formula	space group	case	theory	remark	result
Sr4SbTe2I	I4/mmm	-	ML-r2SCAN+rVV10	-	hole mass 0.6 m_e
ZrSi2(010) (Cmcm)/CaAgP(10-10) (P-62m)	-	-	ML-r2SCAN+rVV10	this method failed a lab check	work of separation 2.3 J/m²
R-3c AlF3(01-12) on I4/mmm Ca4P2O(001)	-	-	ML-r2SCAN+rVV10 with HSE06 band edges	-	valence offset (film less substrate) -7.2 eV
non-crystalline 42.9B2O3–50SiO2–7.1ZrO2 (mol%)	-	-	ML-r2SCAN+rVV10	a learned potential made the glass	formation energy -2.8 eV/atom
Sc4Cu5Sn8IrAu6	P3m1	-	ML-r2SCAN	-	estimated band gap 0.0 eV
BaGd16Ga8Ge4O44	R3	-	ML-r2SCAN	without LO-TO splitting	highest zone-center phonon 752 cm⁻¹
ordered Ba0.5Sr0.5Te	R-3m	-	ML-r2SCAN+rVV10	-	shear modulus 21 GPa
Ba3N5	Fdd2	-	ML-HSE06	-	estimated band gap 0.0 eV
non-crystalline 68.4MgO–26.6Al2O3–5.1TiO2 (mol%)	-	-	an ML model of a learned potential	-	density 2.9 g/cm³
Rh5Ga2SiB2	P4/mbm	-	ML-r2SCAN	-	plasma frequency 3.7 eV
Mg7HgZn56O64	Cm	-	ML-r2SCAN	-	electron effective mass 0.27 electron masses
Na2MnGaF7 (0001)	P3_121	from the bulk band edges	ML-r2SCAN	-	ionization energy 5.6 eV
non-crystalline 58.7B2O3–23.8SiO2–17.5GeO2 (mol%)	-	-	ML-r2SCAN with HSE06's shift	a learned potential made the glass; this method failed a lab check	estimated Tauc gap 6.8 eV
CuP10	P-1	Se on P's site	ML-HSE06	further charges may be stable	transition level above valence band (+1/0) 1.3 eV
CCu3Zn4	Pmma	-	ML-r2SCAN	-	plasma frequency 5.4 eV
CaI2(0001) (P-3m1)/MoTe2(0001) (P6_3/mmc) heterojunction	-	-	ML-r2SCAN+rVV10 with HSE06 band edges	-	valence offset (film less substrate) -1.8 eV
Ga2TeF4	Pmma	-	ML-r2SCAN+rVV10	-	bulk modulus 49 GPa
Fm-3m TiN(100) on R-3 CaMgC2O6(10-11)	-	-	ML-r2SCAN+rVV10	this method failed a lab check	work of separation 0.6 J/m²
Zn6SbBrO12	Ibam	N atom occupying an O lattice site	an ML model of the study of a defect (r2SCAN, against HSE06's band edges)	further charges may be stable	defect's formation energy in mid-gap, under the growth that favours it 4.6 eV
Rb7Ni4Pt	I4/m	-	ML-r2SCAN	-	plasma frequency 1.4 eV
film of Na(110) on YAlO3(010) (orthorhombic perovskite structure)	-	-	ML-r2SCAN+rVV10 with HSE06 band edges	-	electron barrier 3.0 eV
ordered In0.75Ga0.25N (010)	Cm	from the bulk band edges	ML-HSE06	-	ionization energy 5.7 eV
Cd2CoO4	Fddd	-	ML-r2SCAN	-	shear modulus 31 GPa
CuCdV2O7	P-1	-	ML-HSE06	-	electronic permittivity 4.1
V6SiNi3Sn2	Ama2	-	ML-r2SCAN	-	shear modulus 78 GPa
Ge(110) (Fd-3m)/CaF2(110) (Fm-3m) heterojunction	-	-	ML-r2SCAN+rVV10 with HSE06 band edges	-	valence offset (film less substrate) 6.1 eV
CuPt(CN)4	Cmcm	-	ML-HSE06	-	electronic permittivity 3.2
AgMg2(BF4)F4	P2_1/m	-	ML-r2SCAN	-	shear modulus 23 GPa
ordered NaAlTe1.5S0.5	C2	-	ML-r2SCAN+rVV10	-	formation energy -0.9 eV per atom
BaCa7Pb8S3O21	I4/mcm	-	ML-HSE06	-	estimated band gap 2.5 eV
Mo3I8Br4	Cmc2_1	-	ML-r2SCAN+rVV10	-	estimated band gap 0.4 eV
Ru3Re/HfO2 stack, with 7 O/nm² at the interface	-	-	ML-r2SCAN	a learned potential made the glass; this method failed a lab check	effective work function 5.2 eV